Crystal & Space group & Case & Functional & Remark & Result \\
\hline
trigonal CuGa$_{4}$Se$_{5}$ & P$\bar{3}$m1 & - & ML-DFT-r2SCAN & - & r2SCAN electronic dielectric constant 7.48 \\
monoclinic Si$_{2}$B$_{11}$P & Cm & silicon-on-phosphorus antisite & ML-DFT-HSE06 & further charges may be stable & charge-state transition level (0/1-) referenced to the VBM 0.62 eV \\
orthorhombic NaAg$_{2}$Sn (001) & Pmma & - & ML-DFT-r2SCAN & - & specific surface energy 0.42 J/m2 \\
tetragonal HfPo$_{2}$O$_{6}$ (100) & P4$_{2}$/mnm & from the bulk band edges & ML-DFT-HSE06 & - & ionization potential 7.29 eV \\
cubic YFe$_{7}$O$_{12}$ & Im$\bar{3}$ & - & ML-r2SCAN+U & - & ΔE$_{f}$ -1.98 eV atom⁻¹ \\
HoCuS2 & Pnma & P on S's site, in the growth that favours it most & ML-r2SCAN with HSE06 band edges & further charges may be stable & defect formation energy with E$_{F}$ halfway between the VBM and CBM 1.16 eV \\
orthorhombic Ti$_{3}$Pd & Pnma & - & ML-DFT-r2SCAN & - & ħω_p 1.64 eV \\
orthorhombic Li$_{2}$YV$_{5}$O$_{15}$ & Cmmm & - & ML-DFT-HSE06 & - & estimated electronic band gap 4.03 eV \\
monoclinic La$_{12}$Sb$_{3}$AsO$_{28}$ & C2/m & native oxygen interstitial & ML-r2SCAN with HSE06 band edges & further charges may be stable & charge-state transition level (1+/0) referenced to the VBM 0.93 eV \\
amorphous Te61Si34W5 oxide & - & - & ML-r2SCAN+rVV10 & a learned potential made the glass & density ρ 4.69 g/cm3 \\
amorphous Al71Mo29 oxynitride with 44% N & - & - & ML-r2SCAN with HSE06's shift & a learned potential made the glass; this method failed a lab check & estimated E$_{g}$ (Tauc) 3.33 eV \\
Mo2AuOs & Fm-3m & (100) surface & ML-DFT-r2SCAN & - & specific surface energy 2.26 J/m2 \\
CoAl(110)/Ba$_{2}$NF(10$\bar{1}$4) stack & - & - & ML-r2SCAN+rVV10 & this method failed a lab check & work of separation W$_{sep}$ 1.26 J/m2 \\
monoclinic InAlTe$_{3}$ & Cc & magnesium substitutional on indium & ML-r2SCAN+rVV10 with HSE06 band edges & further charges may be stable & charge-state transition level (0/1-) referenced to the VBM 0.13 eV \\
orthorhombic MgSc$_{2}$CdIn$_{2}$Se$_{8}$ & Imma & single In ↔ Sc site swap, charge: 0 & ML-DFT-r2SCAN & - & site-exchange energy for two neighboring atoms -0.03 eV \\
orthorhombic HfS$_{2}$ (210) & Pnma & - & ML-DFT-r2SCAN & - & r²SCAN adsorption energy of CO -0.70 eV \\